Machine-learning estimates, not calculations

ML-r²SCAN+rVV10 run on YB2(10-10) [P6/mmm]/Y2BiO2(103) [I4/mmm] interface finished: ideal work of separation = 2.48 J/m²
ML-r²SCAN+rVV10 run on Ti3Al(10-10) [P6_3/mmc]/Pd2Si(10-10) [P-62m] interface finished: ideal work of separation = 3.88 J/m²
ML-r²SCAN+rVV10 run on Ti-ended Ti2SC(0001) (211 MAX structure)–Pt3Sn(111) interface (remark: this method has passed no lab check, and failed one on pairs that react) finished: ideal work of separation = 4.9 J/m²
ML-r²SCAN+rVV10 run on V3S(100) [I-42m]/RhSi(100) [P2_13] interface finished: ideal work of separation = 3.26 J/m²
ML-r²SCAN+rVV10 run on Ra(110) [Im-3m]/CuAlS2(101) [I-42d] interface (remark: this method failed a lab check: work of separation) finished: ideal work of separation = 1.05 J/m²
ML-r²SCAN+rVV10 run on TiSe(10-10) [P6_3/mmc]/Sr3V2O8(0001) [R-3m] interface (remark: this method failed a lab check: work of separation) finished: ideal work of separation = 0.26 J/m²
ML-r²SCAN+rVV10 run on TaB2(10-11) [P6/mmm]/LaBi(100) [Fm-3m] interface finished: ideal work of separation = 1.52 J/m²
ML-r²SCAN+rVV10 run on RuAl(100) [Pm-3m]/CrN(100) [Fm-3m] interface (remark: this method failed a lab check: work of separation) finished: ideal work of separation = 4.35 J/m²